# A fitted model's guesses for real and hypothetical materials (not calculations)

SrHf0.25Sn0.75O3/PbZr0.25Sn0.75O3 on KNbO3(001) was studied in an ML model of a dielectric-dependent hybrid+SOC (remark: this method failed a lab check), where its electron barrier from SrHf0.25Sn0.75O3 into PbZr0.25Sn0.75O3 equals -0.95 eV.
SrSn0.75Ti0.25O3/Sr0.5Pb0.5Zr0.25Sn0.75O3 grown on LaScO3(001) was studied in an ML model of a dielectric-dependent hybrid+SOC (remark: this method failed a lab check), where its electron barrier from SrSn0.75Ti0.25O3 into Sr0.5Pb0.5Zr0.25Sn0.75O3 equals 0.16 eV.
Within an ML model of a dielectric-dependent hybrid+SOC, CaSnO3/KSbO3 grown on KTaO3(001) (remark: this method failed a lab check) is found to have an electron barrier from CaSnO3 into KSbO3 of -3.08 eV.
PbZr0.25Sn0.75O3/NaTa0.25Nb0.75O3 grown on KTaO3(001) was studied in an ML model of a dielectric-dependent hybrid+SOC (remark: this method failed a lab check), where its electron barrier from PbZr0.25Sn0.75O3 into NaTa0.25Nb0.75O3 equals -0.60 eV.
Within an ML model of a dielectric-dependent hybrid+SOC, PbTiO3/YScO3 grown on Na0.5Ag0.5Ta0.5Nb0.5O3(001) (remark: this method failed a lab check) is found to have an electron barrier from PbTiO3 into YScO3 of 3.33 eV.
Within an ML model of a dielectric-dependent hybrid+SOC, KTaO3/NaNbO3 grown on PrScO3(001) (remark: this method failed a lab check) is found to have an electron barrier from KTaO3 into NaNbO3 of -0.42 eV.
Within an ML model of a dielectric-dependent hybrid+SOC, β-Al1.25Ga0.75O3/β-Al0.25In0.25Ga1.5O3 grown on β-AlGaO3(001) (remark: this method failed a lab check) is found to have an electron barrier from β-Al1.25Ga0.75O3 into β-Al0.25In0.25Ga1.5O3 of -1.25 eV.
PbSnO3/LaSc0.75Y0.25O3 on Sr0.5Pb0.5SnO3(001) was studied in an ML model of a dielectric-dependent hybrid+SOC (remark: this method failed a lab check), where its electron barrier from PbSnO3 into LaSc0.75Y0.25O3 equals 2.75 eV.